Estimates, from a fitted model

Table. ML-estimated band-gap energy [eV].
Cl$_{15}$Cs$_{3}$In$_{2}$N$_{3}$P$_{3}$: 3.8
Hg$_{3}$Bi$_{2}$S$_{0.4}$Se$_{1.6}$Cl$_{8}$: 3.0
Cs$_{1.94}$Rb$_{0.06}$SnCl$_{6}$: 4.7
K$_{2}$Bi$_{0.25}$Au$_{0.75}$O$_{15}$Cl$_{5}$: 3.2
BBaS$_{4}$Y: 3.2
SnTe$_{0.4}$Se$_{0.6}$: 0.45
Li3TeBr: 3.7
BaBe$_{3}$ErNaS$_{6}$: 3.2
GaP$_{0.54}$Sb$_{0.46}$: 1.5
HfP2O6F2: 6.7
Pr$_{0.41}$Lu$_{0.59}$VO$_{4}$: 3.4
Na$_{0.9}$Zn$_{0.1}$Ge$_{1.9}$In$_{0.1}$N$_{3}$: 3.2
Amm2 SnH5CI1.4Br1.6N2: 1.8
NaNdS$_{4}$Si: 3.4
Rb$_{0.5}$GeBi$_{0.1}$Pb$_{1.65}$Se$_{4}$: 1.2
GaSb0.2As0.8: 1.0
I$_{4}$MnO$_{12}$Sr: 3.1
KDy(SeO3)2: 4.8
Ga$_{12}$Ge$_{2}$Sc$_{2}$Te$_{23}$: 0.8
VZn4PN6: 2.6
hexagonal CCuIO$_{3}$Rb (P$\bar{6}$m2, hexagonal): 2.7
NaP$_{2}$S$_{6}$Tm: 2.7
Se0.74Te0.26: 1.4
Ba$_{2}$O$_{5}$Zn: 3.6